1. LaRu2Sn (space group #123): ML-DFT (r2SCAN) degree of spin polarization of the current 2 %